Values estimated by a neural network for possibly hypothetical materials

With ML-r²SCAN, we obtain for amorphous H25B23N38C14 at 2.002 g/cm³ (remark: a learned potential made the glass) a static dielectric constant of 5.33.
With ML-r²SCAN+rVV10 with HSE06 band edges, we obtain for scandium trialuminide (111) on a Ca-ended calcium stannate (010) substrate an electron barrier of 0.03 eV.
Calculations on sodium niobate/calcium hafnate on a (001) PbTiO3 substrate with an ML model of a dielectric-dependent hybrid + SOC (remark: this method failed a lab check) yield a hole barrier from the first layer into the second of 0.32 eV.
With ML-r²SCAN+rVV10, we obtain for palladium(111) on a dinickel silicide (101) substrate (remark: this method failed a lab check) a work of separation of 3.97 J/m².
Calculations on the platinum ditelluride–bismuth oxybromide monolayer interface with ML-r²SCAN+rVV10 with HSE06 band edges (remark: this method failed a lab check) yield an electron barrier of -0.28 eV.
Calculations on two-layer BaPSe3 with ML-r²SCAN+rVV10 (remark: this method failed a lab check) yield a work of separation of 0.252 J/m².
Calculations on substitutional nitrogen on the selenium site in TeSe (No. 1) with ML-HSE06 (remark: further charges may be stable) yield a transition level above valence band (0/-1) of 0.27 eV.
Calculations on Sr2ZnCoO4 (P21/c) with ML-r²SCAN+U (remark: without LO-TO splitting) yield a top optical phonon of 640 cm⁻¹.
Calculations on ordered MgSn0.5Si0.5As2 (No. 82) with ML-r²SCAN yield a mean electron mass of 0.239 electron masses.
With ML-r²SCAN with HSE06 band edges, we obtain for an interstitial hydrogen atom in ScInO3 (No. 148) (defect formation energy minimized over growth conditions) (remark: further charges may be stable) a formation energy with Fermi level in mid gap of 0.51 eV.
With ML-r²SCAN+rVV10, we obtain for platinum(111) on a niobium carbide (110) substrate (remark: this method failed a lab check) a work of separation of 4.55 J/m².
With ML-r²SCAN+rVV10, we obtain for the (001) surface of (NdO)(CF4) (Pnma) (remark: 4f levels left out) an ionization potential of 8.02 eV.
With ML-r²SCAN and r²SCAN+rVV10, we obtain for Cs3Th6As6PN2 (No. 173) a static permittivity of 20.2.
Calculations on TaOBr2 (No. 59) with ML-r²SCAN (remark: without LO-TO splitting) yield a top optical phonon of 602 cm⁻¹.
Calculations on Pt6ZnSc (No. 123) with ML-r²SCAN yield an estimated band gap of 0.00 eV.
With ML-r²SCAN+rVV10, we obtain for monolayer phosphorene on RuO2(110) a unrelaxed work of separation of 2.14 J/m².
With ML-r²SCAN+rVV10 with HSE06 band edges, we obtain for the SrGd2O4(100)/titanium disulfide (0001) interface (remark: 4f levels left out) a valence offset (film less substrate) of -0.46 eV.
With ML-r²SCAN, we obtain for the (001) surface of SrCaS2 (I41/amd) (from the bulk band edges) an ionization potential of 4.87 eV.
With ML-r²SCAN with hybrid band edges, we obtain for the a-Si0.7Al0.3O1.59N0.18/molybdenum ditelluride monolayer insulator-semiconductor interface (remark: a learned potential made the glass; this method failed a lab check) an electron barrier of 2.05 eV.
Calculations on a neutral N vacancy in Ta4Ti9V6ReN15 (Imma) (N-rich) with ML-r²SCAN yield a defect formation energy of 1.39 eV.
With ML-r²SCAN and r²SCAN+rVV10, we obtain for CsLaP2S6 (No. 14) an electronic permittivity of 4.52.
Calculations on the (112) surface of Cd2PF (Pmmn) with ML-r²SCAN yield an ionization potential of 5.06 eV.
Calculations on amorphous Bi87In13 oxide with ML-r²SCAN+rVV10 (remark: a learned potential made the glass) yield a density of 8.16 g/cm³.
With ML-r²SCAN, we obtain for crystalline WTiC2 on amorphous ZrO2 (remark: a learned potential made the glass; this method failed a lab check) an effective work function of 4.11 eV.